Machine-learning estimates, not calculations

According to surrogate r²SCAN+rVV10, TiB2(10-12) on Li(100) has a work of separation of 2.61 J/m².
At the surrogate r²SCAN+rVV10 level, CuZn(110) deposited on C-terminated WC(0001) (tungsten carbide structure) (remark: this method has passed no lab check, and failed one on pairs that react) shows a work of separation of 4.02 J/m².
At the surrogate r²SCAN+rVV10 level, HfSi(001) on Zr3AlN(001) shows a work of separation of 2.82 J/m².
According to surrogate r²SCAN+rVV10, TiIr3(100) on TaB2(10-11) has a work of separation of 4.58 J/m².
At the surrogate r²SCAN+rVV10 level, I-42d SiO2(110) on Fdd2 Ag2O3(010) shows a work of separation of 2.04 J/m².
According to surrogate r²SCAN+rVV10, Ac(100) on VP(10-10) has a work of separation of 2.37 J/m².
According to surrogate r²SCAN+rVV10, PtGe2(110) on ZrSiS(001) has a work of separation of 0.54 J/m².
At the surrogate r²SCAN+rVV10 level, PdGe(111) on Mg(10-10) shows a work of separation of 2.25 J/m².